Calculated results with some random noise added

* polar orthorhombic HfO2, substitutional strontium on the hafnium sublattice beside nitrogen substituting for oxygen: approximate HSE06 +1/0 charge-state transition energy above the VBM 2.41 eV
* α-Al2O3 [R-3c], C on the O sublattice adjacent to a vacant O site: approximate HSE06 (remark: C_O–v_O(+5) can rearrange into a lower defect; C_O–v_O(+5) may not be converged; C_O–v_O(+4) may not be converged) depth of the +5/+4 level below the CBM 6.63 eV
* Hf0.5Zr0.5O2 in hafnia's polar orthorhombic form, with Hf and Zr in alternate (001) planes, vacancy of Hf next to interstitial H: approximate HSE06 (remark: v_Hf can rearrange into a lower defect) pair binding energy at total charge -3 2.31 eV
* quartz (SiO2) [P3221], S_O-Cu_i complex: approximate HSE06 (remark: the host may rearrange around S_O–Cu_i(-1); the host may rearrange around Cu_i(-1)) binding energy when E_F lies at the conduction band's bottom 1 eV